Just to confirm, the room-temperature ML-estimated lattice constant a of cubic Rh3NC (Pm-3m, No. 221) is 0.4669 nm.
Just to confirm, the room-temperature ML-estimated lattice constant a of cubic Fe2.41Al0.3325Ga0.0175O4 (Fd-3m, No. 227) is 0.838 nm.